Output of a DFT surrogate for known or invented materials

- P21/c ZnAs2(100) on P63/mmc GaSe(0001): ML-r2SCAN+rVV10 (remark: this method failed a lab check) work of separation 0.3 J/m^2
- Y6RhAl5 (Cmmm), (100) surface: ML-r2SCAN workfunction 3.6 eV
- monoclinic CrO12TeW2 (C2): ML-r2SCAN estimated energy gap 2.1 eV
- 51MgO–49ZrO2 glass (mol%): ML-r2SCAN with HSE06's shift (remark: a learned potential made the glass; this method failed a lab check) estimated Tauc optical gap 5.3 eV
- orthorhombic Cu4Ge4Sr3 (Immm), (011)-oriented surface: ML-r2SCAN workfunction 2.6 eV
- ThO2(110)/LaYO3(001) interface: ML-r2SCAN+rVV10 (remark: this method failed a lab check) work of separation 1.9 J/m^2
- tetragonal O4S5Sc2ThZn4 (I-4m2), Va_O[0] center, O-rich: ML-r2SCAN formation enthalpy 6.9 eV
- rhombohedral Li7O6Ta (R3), Mg_Li center: ML-HSE06 (remark: further charges may be stable) donor level (+1/0) above E_v 5.1 eV
- rhombohedral NaO2Sc (R-3m): ML-r2SCAN r2SCAN-BTE orientationally averaged lattice thermal conductivity at 300 K in the isotopically pure limit 13 W m⁻¹ K⁻¹
- monoclinic Ni7Zn (C2/m): ML-r2SCAN shear modulus of elasticity 93 GPa
- 44.2Al2O3–35.6B2O3–12.5Na2O–7.7TiO2 glass (mol%): ML-r2SCAN with HSE06's shift (remark: a learned potential made the glass; this method failed a lab check) estimated Tauc optical gap 4.7 eV
- monoclinic Bi2ScTe6Tl3 (C2/m): ML-r2SCAN+rVV10 shear modulus of elasticity 20 GPa
- trigonal AlC3NSi3 (P3m1), B_C center: an ML model of the study of a defect (r2SCAN, against HSE06's band edges, with one trapped carrier's self-interaction removed) (remark: further charges may be stable) defect formation energy E_f (E_F at midgap, most favorable chemical potentials) 1.4 eV
- Na(100)/InGaAs2(100) [zincblende (110)] interface: ML-r2SCAN+rVV10 (remark: this method failed a lab check) work of separation 0.9 J/m^2
- orthorhombic Fe5Sn (Cmmm), (010)-oriented surface: ML-r2SCAN+rVV10 workfunction 4.6 eV
- orthorhombic BiRh2Si (Pmc21), (110)-oriented surface: ML-r2SCAN workfunction 4.3 eV